Estimates from a network trained on simulations for materials that may not exist.

| Compound | Space group | Functional | Result |
|---|---|---|---|
| Rh2 Te1 | Pnma | ML-r2SCAN | (ρλ)_max (worst transport axis) 64 ×10⁻¹⁶ Ω m² |
| Pa1 Te3 Tl2 | C2/m | ML-r2SCAN+rVV10 | minimum lattice thermal conductivity 0.264 W/m-K |